ML-r2SCAN+rVV10 gives Ba2Ga2HgSe3S7 in P1 (at 300 K) a kL (no isotope scattering) of 0.65 W/(m K).

ML-DFT-r2SCAN gives SnCdCs2O4 in I-4 (T = 300 K) a kL (no isotope scattering) of 0.99 W/(m K).